Estimates, from a fitted model

Each compound, then its ML-estimated T_m [K]
InSb<sub>0.04</sub>As<sub>0.96</sub>: 1116
NbPt: 2404
W<sub>0.1</sub>Pt<sub>0.9</sub>: 1860
SrAl<sub>2</sub>(GeO<sub>4</sub>)<sub>2</sub>: 1833
MgBrF: 1129
MnGa<sub>2</sub>NiRh<sub>4</sub>: 1591
Yb3Si5: 1593
Sc<sub>2</sub>Ti<sub>2</sub>O<sub>7</sub>: 2031
Cr0.96Fe0.04: 2023
Tl<sub>9</sub>B<sub>2</sub>As<sub>3</sub>S<sub>12</sub>: 669
Ba<sub>13</sub>Yb<sub>2</sub>: 934
BaNi<sub>5</sub>: 1474
cubic cobaltic chloride (CoCl<sub>3</sub>) (Pm-3m, #221): 529
lutetium sesquiselenide (Lu<sub>2</sub>Se<sub>3</sub>): 2003
LaFe: 1125
KGaTe<sub>2</sub>: 1040
elemental fluorine (F): 78.0
Cs4BaV2S8: 1196
OCl: 157
Ni<sub>2</sub>O: 1466
monoclinic Na<sub>2</sub>Be(GeSe<sub>3</sub>)<sub>2</sub> (Cc, #9): 826
Ru2PdIr2Bi: 1620
SmH: 1406
K3CrCl6: 897
CuSr: 877
La<sub>3</sub>Al<sub>2</sub>In<sub>2</sub>: 1330
LuPt: 2404
rubidium calcium tribromide (RbCaBr<sub>3</sub>): 970
Ni2TbSb: 1629
Hf<sub>8</sub>Ga<sub>41</sub>: 934
CaPt: 1833
CDy2Ge4N6: 1521